A machine-learned model estimated all of the following values to approximate the stated functional; they are not calculations or measurements. Some random noise has been added.

Estimated HSE06 puts the neutral-interstitial binding energy for a complex of one vacancy and one Be on adjoining lattice sites in germanium after capturing one Fe atom in an interstitial position at 3.4 eV.
Applied to the Nb_Ge substitutional defect and Sn on the Ge sublattice in adjacent positions in the SiGe, ordered as zinc blende (the real alloy is random) lattice, estimated HSE06 gives the neutral binding energy (referenced to the two isolated neutral defects, positive if pairing is favoured) as about 0.56 eV.
Based on estimated r2SCAN, the solute segregation energy (energy with the dopant at its preferred interface site less that with it in the semiconductor) for Sb substituting for Si in the interfacial region of La4Rh3 (relaxed from COD 1541074)/Si(111) (remark: an idealized interface) is estimated at -1.2 eV.
Estimated relaxed work of separation (cost per unit area of detaching the film, with the impurity on the more favourable face) for the TiN(001)/ThO2(111) (fluorite structure) boundary decorated with 3.2e14 C atoms per square centimetre (remark: not checked against measurements) (estimated r2SCAN): 0.27 J/m2.
The estimated HSE06 data give the complex binding energy (sum of the two neutral formation energies minus that of the neutral pair) for cubic BN containing an extra Li atom between lattice sites and interstitial Na as nearest neighbours as 2.1 eV.
The trapping energy (energy released when the neutral cluster binds one more neutral interstitial) obtained with estimated HSE06 for the defect in germanium made by adding a single N interstitial to the vacancy-dopant cluster Sb3V is 1.4 eV.
Going by estimated HSE06, the pairwise binding energy for the first-neighbour pair formed by the Cu_i defect and the Sb_O substitutional defect in wurtzite BeO (remark: all defects neutral) should be 5.2 eV.
The estimated r2SCAN data give the relaxed work of separation for Ni(111)/Al2O3(100) (β-gallia structure) with F at 0.60 monolayer coverage between film and substrate (remark: not checked against measurements) as 0.3 J/m².
The estimated HSE06 number for the pairing energy (isolated neutral defects minus neutral pair, positive if bound) of Pd on the Si sublattice immediately neighbouring a single Hf atom replacing Ge in SiGe, ordered as zinc blende (the real alloy is random) is about 2.17 eV.
For the defect-pair binding energy (all species neutral, positive for attraction) of Mo occupying one Al site with Mg at a site normally held by Al as its nearest neighbour in zinc-blende AlAs, estimated HSE06 yields about 0.4 eV.
The interfacial work of separation (both surfaces relaxed, impurity retained by the one that binds it more strongly) for the Au(111)/BeO(11-20) (wurtzite structure) junction incorporating 3.9e14 atoms/cm² of F (remark: not checked against measurements), according to estimated r2SCAN, is 0.7 J/m².
Density functional theory with estimated HSE06 puts the binding energy (energy released when two neutral defects form a neutral pair) for an interstitial Ni atom captured by the V_As defect in zinc-blende AlAs at about 2.9 eV.
The estimated HSE06 prediction for the sequential binding energy (energy with which the preformed neutral cluster holds one further neutral interstitial) of the complex formed when one Al atom in an interstitial position joins a monovacancy with two N substituted in its first shell in Si is 4.1 eV.
Property: relaxed work of separation (impurity left on the energetically preferred surface); system: the Ag(111)-on-PdCoO2(01-12) (delafossite structure) interface carrying 7.0 atoms/nm² of Mn (remark: this method has passed no lab check, and failed one on pairs that react); estimated r2SCAN+rVV10 value: 2.26 J/m².
The table lists the estimated r2SCAN segregation energy per atom (most stable interface position minus a position inside the semiconductor) for an interstitial Pt atom at the interface between La and Si(111) (remark: an idealized interface) as -2.9 eV.
Question: For one Ti atom in an interstitial position at the interface between LaCu2 (relaxed from COD 1524225) and Si(111) (remark: an idealized interface), what is the segregation energy (final minus initial energy as the dopant leaves the semiconductor interior for the best interface site) in estimated r2SCAN? Answer: -0.8 eV.
